| Formula | Space group | Functional | Estimated E$_{onset}$ − E$_g$ [eV] |
|---|---|---|---|
| K2EuPuI2Br14 | Cc | ML-r²SCAN+U+rVV10 shifted to the HSE06 gap | 0.033 |
| tetragonal ordered Sr$_3$Ni$_2$Br$_{1.75}$Cl$_{0.25}$O$_4$ | #139 | ML-r²SCAN shifted to the HSE06 gap | 0.498 |
| orthorhombic niobium pentoxide | #51 | ML-r²SCAN shifted to the HSE06 gap | 0.870 |
| triclinic CuH$_{26}$N$_4$O$_8$Te$_{20}$ | #2 | ML-r²SCAN+rVV10 shifted to the HSE06 gap | 0.319 |
| monoclinic CdCs$_2$PbSe$_4$ | #5 | ML-r²SCAN shifted to the HSE06 gap | 0.109 |
| triclinic F$_6$KLaOTi | #1 | ML-r²SCAN shifted to the HSE06 gap | 0.036 |
| monoclinic I$_4$NaSb | #12 | ML-r²SCAN+rVV10 shifted to the HSE06 gap | 0.240 |
| monoclinic Br$_3$Ca$_2$O$_2$ | #12 | ML-r²SCAN shifted to the HSE06 gap | 0.127 |
| monoclinic Rb$_2$Se$_3$Si | #9 | ML-r²SCAN shifted to the HSE06 gap | 0.251 |
| ZnMnS2 | P-4m2 | ML-r²SCAN shifted to the HSE06 gap | 0.136 |
| hexagonal AsCu$_2$In$_2$K$_7$Si$_4$ | #176 | ML-r²SCAN shifted to the HSE06 gap | 0.284 |
| triclinic CuH$_{26}$I$_4$Mo$_{20}$O$_8$ | #2 | ML-r²SCAN+rVV10 shifted to the HSE06 gap | 0.132 |